## Na4ZrO4 [C2/m]
ML-r²SCAN+rVV10 results
predicted energy gap: 3.09 eV

## amorphous Zr₀.₆Ti₀.₄O₂ gate dielectric on InGaAs₂
ML-r²SCAN with hybrid band edges results
remark: a learned potential made the glass; this method failed a lab check
conduction band offset (barrier for electrons): 1.84 eV

## monoclinic Sr₃Al₂N₄ [C2/c, no. 15]
ML-r2SCAN results
conduction-band effective mass: 0.49 m₀

## triclinic Sc₃Nb₁₁C₁₂ [P-1, no. 2]
ML-r2SCAN results
predicted energy gap: 0.00 eV

## CoZn₁₃ in contact with AlGaN₂ (10-10)
ML-r²SCAN with HSE06 band edges results
remark: this method failed a lab check
electron injection barrier: 2.04 eV

## monoclinic KAgMo₂O₄ [C2/m, no. 12]
ML-PBEsol+U results
remark: without LO-TO splitting
highest-frequency Γ mode without LO–TO splitting: 610 1/cm

## YScO3/Sr0.5Pb0.5Hf0.5Ge0.5O3 on Ca0.5Pb0.5TiO3(001)
an ML model of a dielectric-dependent hybrid + SOC results
remark: this method failed a lab check
conduction band offset Ec(Sr₀.₅Pb₀.₅Hf₀.₅Ge₀.₅O₃) − Ec(YScO₃): -1.96 eV

## orthorhombic PdGeS₃ [Cmmm, no. 65], substitutional Al on the Ge site, in the growth that favours it most
ML-r²SCAN with HSE06 band edges results
remark: further charges may be stable
formation energy (EF = Eg/2): 0.64 eV